Estimated by a model fitted to DFT

ML-predicted r²SCAN+rVV10 predicts that Bi(01-12) grown on TaSe3(10-1) has a work of separation of 0.27 J/m².
ML-predicted r²SCAN+rVV10 predicts that YB12(111) grown on Ta2AlC(0001) has a work of separation of 8.14 J/m².
ML-predicted r²SCAN+rVV10 predicts that CuAl2(101) grown on NbSe2(0001) has a work of separation of 1.19 J/m².
ML-predicted r²SCAN+rVV10 gives Ta(111) grown on V3S(110) a work of separation of 4.06 J/m².
ML-predicted r²SCAN+rVV10 predicts that hexagonal La(0001) grown on Ta5Si3(110) has a work of separation of 3.09 J/m².
ML-predicted r²SCAN+rVV10 predicts that NbP(101) grown on HfSi(001) has a work of separation of 2.79 J/m².
ML-predicted r²SCAN+rVV10 gives V2AlC(0001) grown on Ag2F(10-10) a work of separation of 3.25 J/m².
ML-predicted r²SCAN+rVV10 gives Cmce CoGe2(110) on F-43m ZnSe(110) (remark: this method failed a lab check: work of separation) a work of separation of 0.85 J/m².
ML-predicted r²SCAN+rVV10 predicts that NiGe(101) grown on RbTmO2(10-14) (remark: this method failed a lab check: work of separation) has a work of separation of 1.48 J/m².
ML-predicted r²SCAN+rVV10 predicts that AlF3(11-20) grown on SnSe(010) [Cmcm] has a work of separation of 0.23 J/m².
ML-predicted r²SCAN+rVV10 gives ZrTe2(0001) grown on TlBr(110) (remark: this method failed a lab check: work of separation) a work of separation of 0.28 J/m².
ML-predicted r²SCAN+rVV10 predicts that LaPb3(100) grown on Y2C3(110) has a work of separation of 1.82 J/m².
ML-predicted r²SCAN+rVV10 gives Rh2P(110) grown on SiTe2(0001) a work of separation of 1.49 J/m².
ML-predicted r²SCAN+rVV10 predicts that Mg2Sn(110) grown on InP(110) has a work of separation of 0.89 J/m².
ML-predicted r²SCAN+rVV10 gives a Pt(111)/bixbyite-structured In2O3(110) stack (remark: this method failed a lab check: a work of adhesion's change between two substrates) a work of separation of 1.62 J/m².
ML-predicted r²SCAN+rVV10 predicts that P-31c Ti3O(10-10) on P63/mmc BN(0001) (remark: this method failed a lab check: work of separation) has a work of separation of 0.58 J/m².
ML-predicted r²SCAN+rVV10 gives I4/mmm Y2BiO2(101) on Im-3m Fe(100) a work of separation of 1.56 J/m².
ML-predicted r²SCAN+rVV10 predicts that Ti2N(110) grown on Pt3Te4(0001) has a work of separation of 2.63 J/m².
ML-predicted r²SCAN+rVV10 gives Li(100) grown on SrF2(110) (remark: this method failed a lab check: work of separation) a work of separation of 0.69 J/m².
ML-predicted r²SCAN+rVV10 predicts that Ti3AlC(111) grown on CaNb2O4(010) (remark: this method failed a lab check: work of separation) has a work of separation of 1.62 J/m².
ML-predicted r²SCAN+rVV10 predicts that CuAl2(110) grown on CuAu3(100) has a work of separation of 2.98 J/m².
ML-predicted r²SCAN+rVV10 predicts that LaCuO3(01-12) grown on cubic GaN(110) (remark: this method failed a lab check: work of separation) has a work of separation of 2.06 J/m².
ML-predicted r²SCAN+rVV10 gives Mg(0001) grown on HoTl(100) a work of separation of 1.65 J/m².
ML-predicted r²SCAN+rVV10 gives a Ti(0001)/α-silicon nitride-structured Si3N4(0001) stack (remark: this method failed its lab check) a work of separation of 4.13 J/m².
ML-predicted r²SCAN+rVV10 predicts that CuS(0001) grown on BP(100) (remark: this method failed a lab check: work of separation) has a work of separation of 2.21 J/m².
ML-predicted r²SCAN+rVV10 predicts that Ni2B(110) grown on ZrS(001) has a work of separation of 2.33 J/m².
ML-predicted r²SCAN+rVV10 predicts that PrH2(110) grown on ZrS(001) has a work of separation of 0.94 J/m².
ML-predicted r²SCAN+rVV10 gives YAg(111) grown on Pt(100) a work of separation of 4.45 J/m².
ML-predicted r²SCAN+rVV10 gives BiTaO4(010) grown on ZnGa2O4(111) a work of separation of 2.01 J/m².
ML-predicted r²SCAN+rVV10 predicts that P-62m TaN(10-11) on Pm-3m NbIr3(110) has a work of separation of 4.17 J/m².
ML-predicted r²SCAN+rVV10 predicts that Pm-3m PrCd(111) on P63/mmc Sm(0001) has a work of separation of 1.94 J/m².
ML-predicted r²SCAN+rVV10 predicts that a K(110)/SrMoO4(112) stack (remark: this method failed a lab check: a work of adhesion's change between two substrates) has a work of separation of 0.64 J/m².